Estimates for ideal, clean interfaces

formula	theory	remark	interface separation energy [J m⁻²]
Pm-3m YPt3(111) on Fm-3m NbN(100)	estimated r²SCAN+rVV10	-	2.5
PdHg (101) on a HfSe₂ (0001) substrate	estimated r²SCAN+rVV10	this method failed a lab check: work of separation	0.5
hexagonal Si₃N₄ (10-10) on a KH (110) substrate	estimated r²SCAN+rVV10	-	1.5
Pm (0001) on a Sc₂S₃ (001) substrate	estimated r²SCAN+rVV10	this method failed a lab check: work of separation	1.7